Predictions of a model fitted to DFT for known or invented materials.

| compound | method | unrelaxed W_sep [J m-2] |
|---|---|---|
| monolayer ZrSe3 on NbS2 | ML-r2SCAN+rVV10 | 0.33 |
| ML α-In2Se3 (tetrahedral In down)/graphite interface | ML-r2SCAN+rVV10 | 0.27 |
| ML α-In2Se3 (octahedral In down)/VS2 interface | ML-r2SCAN+rVV10 | 0.25 |
| ML PtS2/ZrSiS interface | ML-r2SCAN+rVV10 | 0.28 |
| ML PtS2/1T-TaS2 interface | ML-r2SCAN+rVV10 | 0.28 |
| ML ZrS3/Ti(10-11) interface | ML-r2SCAN+rVV10 | 6.76 |
| ML PtS2/Ga(010) interface | ML-r2SCAN+rVV10 | 0.90 |
| ML PtTe2/NiSi2(111) interface | ML-r2SCAN+rVV10 | 0.76 |
| ML GaSe/VTe2 interface | ML-r2SCAN+rVV10 | 0.25 |
| ML SnS/TiN(110) interface | ML-r2SCAN+rVV10 | 3.32 |
| ML BiOCl/TiSe2 interface | ML-r2SCAN+rVV10 | 0.22 |
| ML WSi2N4/PdTe2 interface | ML-r2SCAN+rVV10 | 0.27 |
| monolayer SnS on Pd(111) | ML-r2SCAN+rVV10 | 2.01 |
| monolayer WS2 on CoSi2(110) | ML-r2SCAN+rVV10 | 0.45 |
| ML PdSe2/PdTe2 interface | ML-r2SCAN+rVV10 | 0.30 |
| ML GeS/Ni(111) interface | ML-r2SCAN+rVV10 | 2.14 |
| ML PdS2/TaC(100) interface | ML-r2SCAN+rVV10 | 1.19 |
| monolayer HfSe2 on ZrSiS | ML-r2SCAN+rVV10 | 0.27 |
| ML antimonene/Pt(100) interface | ML-r2SCAN+rVV10 | 2.43 |
| ML WSi2N4/Pt3Sn(111) interface | ML-r2SCAN+rVV10 | 0.48 |
| monolayer PtTe2 on Sc(0001) | ML-r2SCAN+rVV10 | 2.25 |
| ML Bi2Se3/Hf(0001) interface | ML-r2SCAN+rVV10 | 5.18 |
| monolayer PtSe2 on AuAl2(111) | ML-r2SCAN+rVV10 | 0.91 |
| monolayer PtSe2 on Ti(0001) | ML-r2SCAN+rVV10 | 3.93 |